According to ML-r²SCAN shifted to the HSE06 gap, K2As4O11 (C2/m) has a direct absorption edge (α = 1 μm⁻¹) of 5.24 eV.
According to ML-r²SCAN+rVV10 shifted to the HSE06 gap, ammineite (Cu(NH3)2Cl2) has a direct absorption edge (α = 1 μm⁻¹) of 3.50 eV.
According to ML-r²SCAN+rVV10 shifted to the HSE06 gap, SnPo2 (I-42d) has a direct absorption edge (α = 1 μm⁻¹) of 0.66 eV.
At the ML-r²SCAN+rVV10 shifted to the HSE06 gap level, C6H6CdN8O4 (C2/c) shows a direct absorption edge (α = 1 μm⁻¹) of 5.49 eV.
At the ML-r²SCAN shifted to the HSE06 gap level, KRbGa2O4 (P1) shows a direct absorption edge (α = 1 μm⁻¹) of 4.71 eV.
According to ML-r²SCAN shifted to the HSE06 gap, K2Hf(YO3)2 (C2/m) has a direct absorption edge (α = 1 μm⁻¹) of 6.13 eV.
At the ML-r²SCAN+rVV10 shifted to the HSE06 gap level, SrCa(O2)2 (P4/mmm) shows a direct absorption edge (α = 1 μm⁻¹) of 5.11 eV.
At the ML-r²SCAN shifted to the HSE06 gap level, RbBe2PH2 (Cmcm) shows a direct absorption edge (α = 1 μm⁻¹) of 4.05 eV.
At the ML-r²SCAN+rVV10 shifted to the HSE06 gap level, Cs5Ca2Th2HgTe9 (C2/c) shows a direct absorption edge (α = 1 μm⁻¹) of 1.66 eV.
At the ML-r²SCAN+rVV10 shifted to the HSE06 gap level, SrGaSe2 (P1) shows a direct absorption edge (α = 1 μm⁻¹) of 2.26 eV.
According to ML-r²SCAN shifted to the HSE06 gap, K2NaInF6 (Fm-3m) has a direct absorption edge (α = 1 μm⁻¹) of 8.17 eV.
At the ML-r²SCAN+rVV10 shifted to the HSE06 gap level, LaGaAs2 (I-42d) shows a direct absorption edge (α = 1 μm⁻¹) of 1.29 eV.
According to ML-r²SCAN+U shifted to the HSE06 gap, Cs6Zr2V4Cr3O23 (Pmn2_1) has a direct absorption edge (α = 1 μm⁻¹) of 2.85 eV.
According to ML-r²SCAN shifted to the HSE06 gap, Ca3NbP3O (Pnma) has a direct absorption edge (α = 1 μm⁻¹) of 2.03 eV.
According to ML-r²SCAN+U shifted to the HSE06 gap, Fe4Bi6O12Se (Cm) has a direct absorption edge (α = 1 μm⁻¹) of 2.04 eV.
At the ML-r²SCAN+rVV10 shifted to the HSE06 gap level, Rb5OsPoO2 (P4/mmm) shows a direct absorption edge (α = 1 μm⁻¹) of 1.44 eV.
At the ML-r²SCAN shifted to the HSE06 gap + spin-orbit coupling level, KBiSnS3 (P2_1/m) shows a direct absorption edge (α = 1 μm⁻¹) of 1.51 eV.
According to ML-r²SCAN shifted to the HSE06 gap, MnGaAlTe3Se (Pmn2_1) has a direct absorption edge (α = 1 μm⁻¹) of 2.27 eV.
According to ML-r²SCAN shifted to the HSE06 gap, BaInF5 (P212121) has a direct absorption edge (α = 1 μm⁻¹) of 7.26 eV.
According to ML-r²SCAN shifted to the HSE06 gap, CaBaSnGe3O9 (P212121) has a direct absorption edge (α = 1 μm⁻¹) of 4.29 eV.
At the ML-r²SCAN shifted to the HSE06 gap level, CuAu3C9 (C222_1) shows a direct absorption edge (α = 1 μm⁻¹) of 2.01 eV.
At the ML-r²SCAN shifted to the HSE06 gap level, RaSrZnTeO6 (F-43m) shows a direct absorption edge (α = 1 μm⁻¹) of 3.27 eV.
At the ML-r²SCAN+rVV10 shifted to the HSE06 gap level, FrKCl2 (R-3m) shows a direct absorption edge (α = 1 μm⁻¹) of 5.99 eV.
At the ML-r²SCAN+rVV10 shifted to the HSE06 gap level, BiPTeSe2 (R3m) shows a direct absorption edge (α = 1 μm⁻¹) of 0.96 eV.
At the ML-r²SCAN shifted to the HSE06 gap level, Ca2Y2O5 (I4_1/amd) shows a direct absorption edge (α = 1 μm⁻¹) of 5.43 eV.
At the ML-r²SCAN shifted to the HSE06 gap level, LaSnOS (P4/nmm) shows a direct absorption edge (α = 1 μm⁻¹) of 0.90 eV.
At the ML-r²SCAN shifted to the HSE06 gap level, La5Si2C3N10F5 (P2_1/m) shows a direct absorption edge (α = 1 μm⁻¹) of 4.55 eV.
According to ML-r²SCAN+rVV10 shifted to the HSE06 gap, C6H6CaN10O2Te (P-1) has a direct absorption edge (α = 1 μm⁻¹) of 2.89 eV.
According to ML-r²SCAN shifted to the HSE06 gap, Li2BaP2O7 (I4/mmm) has a direct absorption edge (α = 1 μm⁻¹) of 7.89 eV.
At the ML-r²SCAN+U shifted to the HSE06 gap level, La2CoF8 (C2/m) shows a direct absorption edge (α = 1 μm⁻¹) of 6.51 eV.
At the ML-r²SCAN shifted to the HSE06 gap level, KBC9N3F5 (P2_1/c) shows a direct absorption edge (α = 1 μm⁻¹) of 5.45 eV.
According to ML-r²SCAN shifted to the HSE06 gap, NpO(OH) (Cmcm) has a direct absorption edge (α = 1 μm⁻¹) of 3.03 eV.